Approximate values from a learned model (not first-principles results).

compound	theory	remark	modulus of elasticity in tension [GPa]
a-Ge₀.₆₉Se₀.₁₄Te₀.₁S₀.₀₇	ML-r2SCAN+rVV10	a learned potential made the glass	50.3